# A fitted model's guesses

* a-Se<sub>0.49</sub>Si<sub>0.22</sub>S<sub>0.22</sub>Ga<sub>0.07</sub>: ML-r2SCAN+D3 (remark: a learned potential made the glass) predicted bandgap without tail states 2.14 eV
* amorphous As52Sc24Al12Ti12 oxide: ML-DFT-r2SCAN (remark: a learned potential made the glass) predicted band gap E<sub>g</sub> including band-tail states 3.30 eV
* a-Mg<sub>0.77</sub>La<sub>0.11</sub>Si<sub>0.06</sub>Y<sub>0.06</sub>O<sub>x</sub>: ML-DFT-r2SCAN (remark: a learned potential made the glass) predicted band gap E<sub>g</sub> including band-tail states 3.65 eV
* a-Al<sub>0.62</sub>Mg<sub>0.26</sub>Si<sub>0.12</sub>O<sub>1.43</sub>: ML-DFT-HSE06 (remark: a learned potential made the glass) predicted band gap E<sub>g</sub> including band-tail states 5.08 eV
* amorphous lanthanum silicon aluminum oxynitride (La<sub>0.51</sub>Si<sub>0.42</sub>Al<sub>0.07</sub>O<sub>1.244</sub>N<sub>0.311</sub>): ML-DFT-HSE06 (remark: a learned potential made the glass) predicted band gap E<sub>g</sub> including band-tail states 4.40 eV
* a-S<sub>0.66</sub>As<sub>0.2</sub>Sb<sub>0.14</sub>: ML-r2SCAN+D3 (remark: a learned potential made the glass) predicted bandgap without tail states 1.84 eV
* a-Ta<sub>0.51</sub>Al<sub>0.49</sub>O<sub>2.01</sub>: ML-DFT-r2SCAN (remark: a learned potential made the glass) predicted band gap E<sub>g</sub> including band-tail states 3.77 eV
* a-Se<sub>0.5</sub>Sb<sub>0.28</sub>S<sub>0.16</sub>Ge<sub>0.06</sub>: ML-r2SCAN+D3 (remark: a learned potential made the glass) predicted bandgap without tail states 1.50 eV
* a-Se<sub>0.43</sub>As<sub>0.39</sub>Ga<sub>0.18</sub>: ML-r2SCAN+D3 (remark: a learned potential made the glass) predicted bandgap without tail states 1.55 eV
* amorphous As15Ga8Te77: ML-r2SCAN+D3 (remark: a learned potential made the glass) predicted bandgap without tail states 0.91 eV
* a-Si<sub>0.59</sub>Ti<sub>0.32</sub>La<sub>0.09</sub>O<sub>1.96</sub>: ML-DFT-r2SCAN (remark: a learned potential made the glass) predicted band gap E<sub>g</sub> including band-tail states 3.29 eV
* amorphous magnesium silicon oxynitride (Mg<sub>0.62</sub>Si<sub>0.38</sub>O<sub>1.038</sub>N<sub>0.228</sub>): ML-DFT-HSE06 (remark: a learned potential made the glass) predicted band gap E<sub>g</sub> including band-tail states 4.18 eV
* amorphous Si37Al32Ta25Ti6 oxide: ML-DFT-r2SCAN (remark: a learned potential made the glass) predicted band gap E<sub>g</sub> including band-tail states 3.41 eV
* a-Si<sub>0.44</sub>Al<sub>0.36</sub>Sc<sub>0.2</sub>O<sub>1.72</sub>: ML-DFT-HSE06 (remark: a learned potential made the glass) predicted band gap E<sub>g</sub> including band-tail states 5.59 eV
* a-Sr<sub>0.38</sub>Si<sub>0.31</sub>Mg<sub>0.24</sub>Y<sub>0.07</sub>O<sub>1.34</sub>: ML-DFT-r2SCAN (remark: a learned potential made the glass) predicted band gap E<sub>g</sub> including band-tail states 4.06 eV
* amorphous Si38S47Se15: ML-r2SCAN+D3 (remark: a learned potential made the glass) predicted bandgap without tail states 2.73 eV
* a-Te<sub>0.53</sub>Ge<sub>0.28</sub>Sb<sub>0.19</sub>: ML-DFT-HSE06 (remark: a learned potential made the glass) predicted bandgap without tail states 1.20 eV
* amorphous Cu11Sb19Te8Se62: ML-DFT-HSE06 (remark: a learned potential made the glass) predicted bandgap without tail states 1.57 eV
* amorphous silicon lanthanum niobium oxynitride (Si<sub>0.48</sub>La<sub>0.47</sub>Nb<sub>0.05</sub>O<sub>1.608</sub>N<sub>0.121</sub>): ML-DFT-HSE06 (remark: a learned potential made the glass) predicted band gap E<sub>g</sub> including band-tail states 4.70 eV
* amorphous Sb78La22 oxide: ML-DFT-HSE06 (remark: a learned potential made the glass) predicted band gap E<sub>g</sub> including band-tail states 3.79 eV
* a-Se<sub>0.64</sub>S<sub>0.16</sub>Al<sub>0.14</sub>As<sub>0.06</sub>: ML-r2SCAN+D3 (remark: a learned potential made the glass) predicted bandgap without tail states 1.51 eV
* amorphous Si78Ca12Al10 oxide: ML-DFT-r2SCAN (remark: a learned potential made the glass) predicted band gap E<sub>g</sub> including band-tail states 4.64 eV
* a-Al<sub>0.65</sub>Si<sub>0.26</sub>Ta<sub>0.09</sub>O<sub>1.72</sub>: ML-DFT-r2SCAN (remark: a learned potential made the glass) predicted band gap E<sub>g</sub> including band-tail states 4.10 eV
* amorphous silicon scandium oxynitride (Si<sub>0.94</sub>Sc<sub>0.06</sub>O<sub>1.36</sub>N<sub>0.406</sub>): ML-DFT-HSE06 (remark: a learned potential made the glass) predicted band gap E<sub>g</sub> including band-tail states 4.56 eV